A fitted model's guesses (not calculations)

Within ML-r2SCAN with HSE06's shift, amorphous LaSiHfOx (La:Si:Hf = 44:40:16) (remark: a learned potential made the glass; this method failed a lab check) is found to have a predicted Tauc gap of 6.05 eV.
In0.5625Al0.0625Ga0.375As/In0.3125Ga0.6875As on GaAs(001) was studied in ML-HSE06+SOC (remark: this method failed a lab check), where its conduction-band edge of the second layer above that of the first layer equals 0.07 eV.
Within ML-HSE, monoclinic Bi3Ca3CdI5Mg3 in P21/m is found to have a predicted bandgap energy of 1.52 eV.
Within ML-r2SCAN+rVV10, the VTe2/ML WSSe (Se side down) contact is found to have a rigid work of separation of 0.29 J m⁻².